ML estimates for possibly hypothetical materials (not calculations)

| compound | symmetry | system | method | barrier height for migration [eV] |
|---|---|---|---|---|
| BaO | Fm-3m | Ba migration by the interstitial mechanism, charge: 2, path: the easiest | ML-r²SCAN on a learned potential's paths | 0.25 |